Estimates for ideal, clean interfaces

* bcc Cr (100) on NaCl-type NaI (100): estimated r²SCAN+rVV10 (remark: this method failed a lab check: work of separation) interfacial work of separation 0.38 J m-2
* hexagonal La (0001) on L12 Ni$_3$Si (111): estimated r²SCAN+rVV10 interfacial work of separation 3.2 J m-2
* hexagonal LaZn$_5$ (10$\bar{1}$0) on tetragonal PbClF (001): estimated r²SCAN+rVV10 (remark: this method failed a lab check: work of separation) interfacial work of separation 0.68 J m-2
* orthorhombic Sr$_3$P$_4$ (110) on orthorhombic SiSe$_2$ (010): estimated r²SCAN+rVV10 interfacial work of separation 0.41 J m-2
* cubic ZrRh$_3$ (111) on tetragonal Nb$_4$O$_5$ (100): estimated r²SCAN+rVV10 interfacial work of separation 4.05 J m-2
* Pmmn RuB2(001) on I4/mcm CuAl2(110): estimated r²SCAN+rVV10 interfacial work of separation 3.81 J m-2
* P63/mmc Ti2AlC(0001) on P-4m2 AlInP2(100) [zincblende (110)]: estimated r²SCAN+rVV10 (remark: this method failed a lab check: work of separation) interfacial work of separation 3.02 J m-2
* ruthenium diboride-type OsB$_2$ (110)/Ni (001) interface: estimated r²SCAN+rVV10 (remark: this method has passed no lab check, and failed one on pairs that react) interfacial work of separation 4.26 J m-2
* cubic CoSi$_2$ (111) on cubic GaN (111)A: estimated r²SCAN+rVV10 (remark: this method failed a lab check: work of separation) interfacial work of separation 2.67 J m-2
* Sr-terminated cubic perovskite-type SrMoO$_3$ (001)/RuAl (110) interface: estimated r²SCAN+rVV10 (remark: this method has passed no lab check, and failed one on pairs that react) interfacial work of separation 1.21 J m-2
* pseudobrookite-type Ta$_3$N$_5$ (110)/Nb (110) interface: estimated r²SCAN+rVV10 (remark: this method failed its lab check) interfacial work of separation 2.96 J m-2
* body-centered cubic V (100) on rhombohedral RbTmS$_2$ (10$\bar{1}$4): estimated r²SCAN+rVV10 (remark: this method failed a lab check: work of separation) interfacial work of separation 1.59 J m-2
* tetragonal W$_2$B (001) on cubic RuAl (100): estimated r²SCAN+rVV10 interfacial work of separation 6.29 J m-2
* I4/mcm Mo2B(211) on Pnma Sb2Se3(101): estimated r²SCAN+rVV10 (remark: this method failed a lab check: work of separation) interfacial work of separation 2.44 J m-2
* tetragonal Ta$_2$Se (001) on rhombohedral Ba$_3$W$_2$O$_9$ (11$\bar{2}$0): estimated r²SCAN+rVV10 (remark: this method failed a lab check: work of separation) interfacial work of separation 0.34 J m-2
* cubic V$_3$Ge (100) on cubic Pd$_3$Sn (111): estimated r²SCAN+rVV10 interfacial work of separation 3.29 J m-2
* CsCl-type TiRe (100) on face-centered cubic Al (111): estimated r²SCAN+rVV10 interfacial work of separation 4.9 J m-2
* hexagonal WC (10$\bar{1}$0) on sillenite-type Bi$_{12}$SiO$_{20}$ (110): estimated r²SCAN+rVV10 (remark: this method failed a lab check: work of separation) interfacial work of separation 0.61 J m-2
* cubic Nb$_3$Ge (110) on TiAl3-type NbGa$_3$ (112): estimated r²SCAN+rVV10 interfacial work of separation 3.64 J m-2
* La(111) on TiAl-ended Ti3AlC(111) (antiperovskite structure): estimated r²SCAN+rVV10 (remark: this method has passed no lab check, and failed one on pairs that react) interfacial work of separation 2.52 J m-2
* Im-3m Nb(100) on Fm-3m ThN(100): estimated r²SCAN+rVV10 interfacial work of separation 2.78 J m-2
* P213 CoSi(110) on Fm-3m Ni(110): estimated r²SCAN+rVV10 interfacial work of separation 4.79 J m-2
* hexagonal Ru (0001) on cubic LuRh$_2$ (111): estimated r²SCAN+rVV10 interfacial work of separation 4.87 J m-2
* cubic YSb (100) on α-V$_3$S (110): estimated r²SCAN+rVV10 interfacial work of separation 1.78 J m-2